rhombohedral KNaTa<sub>2</sub>Se<sub>3</sub>O<sub>3</sub> (R3) by ML-r2SCAN+rVV10 → ΔE<sub>f</sub> -2.00 eV/atom
cubic ScCu<sub>4</sub>In (F-43m) by ML-r²SCAN → ΔE<sub>f</sub> -0.29 eV/atom
amorphous H50K27Sr19La4 oxynitride with 18% N by ML-r2SCAN+rVV10 (remark: a learned potential made the glass) → gravimetric density 3.73 g/cm³
W<sub>3</sub>Sn–a-SiO<sub>2</sub> interface by ML-r²SCAN (remark: a learned potential made the glass) → work per unit area to separate the interface without relaxation 0.24 J/m2